Machine-learning estimates for known or invented materials (not first-principles results):

[ML-r2SCAN meta-GGA] monoclinic SnYH7 (P21/c, monoclinic), evaluated at temperature T = 300 K: isotopically pure κph = 2.50 W/m-K
[ML-r2SCAN meta-GGA] SrYAgSeS2 (Cmcm), temperature: 300: Tr(κL)/3 of the isotopically pure material at 300 K (BTE, r2SCAN functional) = 1.58 W/m-K